Estimates for ideal, clean interfaces

crystal	theory	remark	interfacial work of separation [J/m^2]
NbO(110)–NiAl(110) interface	surrogate r2SCAN+rVV10	this method has passed no lab check, and failed one on pairs that react	2.75
tetragonal SrAu₂O₄(110) with a cubic Fe(110) overlayer	surrogate r2SCAN+rVV10	this method failed a lab check: work of separation	3.6
bcc Cs(100) with a cubic TaC(100) overlayer	surrogate r2SCAN+rVV10	-	0.63
N-terminated Ta₂N(112̄1)–V(110) interface	surrogate r2SCAN+rVV10	this method has passed no lab check, and failed one on pairs that react	4.51